## Ca4Th2TaOs7PbAu11 [P1, No. 1]
ML-r²SCAN results
bulk modulus B0: 124 GPa

## Cd(0001) on GaN(11−20) (wurtzite structure)
ML-r2SCAN+rVV10 with HSE06 band edges results
φBn: 1.11 eV

## Au2Se3 (auric selenide) [P21/c, No. 14]
ML-HSE results
high-frequency dielectric constant: 11.7

## Li3VCl4·6H2O [R3, No. 146], T = 300 K
ML-r²SCAN results
lattice contribution to thermal conductivity in the isotopically pure limit: 1.45 W/m·K

## Zr2Sc3MnAl3O15 [Pbam, No. 55]
ML-r2SCAN+U and HSE06 results
high-frequency dielectric constant: 4.40

## C18H20P2O6S2 [C2, No. 5]
ML-r2SCAN+rVV10 results
mh*: 7.4 m₀

## Cu4SnTe4 [I4/mmm, No. 139]
ML-r2SCAN+rVV10 results
shear modulus G: 23.0 GPa

## BeCd3SiS6 [C2/m, No. 12], S-site Co, in the growth environment that most promotes this defect
ML-r2SCAN+rVV10 with HSE06 band edges results
remark: further charges may be stable
formation energy with the Fermi level at midgap: 2.38 eV

## Ba3Ag4Sn8 [P-3m1, No. 164]
ML-r²SCAN results
predicted band-gap energy: 0.00 eV

## CsTl2Dy(PO4)2 [P-3m1, No. 164]
ML-r2SCAN and HSE06 results
static εr: 15.7

## NiRu on amorphous HfSiO4 with 7 O/nm² between them
ML-r²SCAN results
remark: a learned potential made the glass; this method failed a lab check
effective work function: 5.81 eV

## amorphous aluminum germanium tantalum oxynitride (Ge/(Al+Ge+Ta) = 0.38, Ta/(Al+Ge+Ta) = 0.11, N/(N+O) = 0.23)
ML-r²SCAN results
remark: a learned potential made the glass
formation energy E_f: -2.26 eV per atom